| compound | space group | case | functional | remark | result |
|---|---|---|---|---|---|
| PrAsO$_3$ | Pnma, no. 62 | calcium-on-praseodymium substitution ($\mathrm{Ca_{Pr}}$) | ML-r²SCAN with HSE06 band edges | further charges may be stable; 4f levels left out | trap level E$_t$ − E$_v$ (+1/0) 0.4 eV |
| Mg$_2$BeZn$_2$Se$_5$ | Imm2, no. 44 | - | ML-r²SCAN+rVV10 | - | average lattice thermal conductivity κ$_L$ at 300 K without isotope scattering (Boltzmann transport equation, r2SCAN) 13 W m-1 K-1 |
| Ni$_2$TeS$_3$ | P4$_3$32, no. 212 | (110) surface | ML-r2SCAN meta-GGA | - | work function Φ 5.3 eV |
| amorphous Al35Zr33Hf22Zn10 oxide | - | - | ML-r²SCAN+rVV10 | a learned potential made the glass | modulus of elasticity in tension 141 GPa |
| Zr2MoZn | P4/mmm | - | ML-r2SCAN meta-GGA | - | bulk modulus K 125 GPa |
| RuO$_2$(101)/NaYS$_2$(10$\bar{1}$4) stack | - | - | ML-r²SCAN+rVV10 with HSE06 band edges | this method failed a lab check | barrier height Φ$_{Bn}$ 2.0 eV |
| U$_2$Mo$_3$Ge$_4$ | P2$_1$/c, no. 14 | - | ML-r2SCAN meta-GGA | - | predicted bandgap energy 0.0 eV |
| InGaAs (31.25% In)/InGaAs (37.5% In) interface, coherently strained to (001)-oriented GaAs | - | - | ML-HSE06+SOC | this method failed a lab check | VBO (In$_{0.3125}$Ga$_{0.6875}$As − In$_{0.375}$Ga$_{0.625}$As) 0.0 eV |
| PbZr$_{0.5}$Sn$_{0.5}$O$_3$/KTa$_{0.5}$Sb$_{0.5}$O$_3$ interface, coherently strained to (001)-oriented BaTiO$_3$ | - | - | an ML model of a dielectric-dependent hybrid+SOC | this method failed a lab check | CBO (KTa$_{0.5}$Sb$_{0.5}$O$_3$ − PbZr$_{0.5}$Sn$_{0.5}$O$_3$) 0.6 eV |
| CaTi2Rh2 | I4/mmm | (001) surface | ML-DFT-LDA | - | work function Φ 3.0 eV |
| Li$_7$AlNb$_2$O$_{10}$ | P$\bar{1}$, no. 2 | - | ML-r2SCAN meta-GGA | - | ε$_s$ 23 |
| Rb$_2$Ca$_2$UO$_6$ | C2/m, no. 12 | - | ML-r²SCAN+rVV10 | - | formation energy per atom -3.0 eV/atom |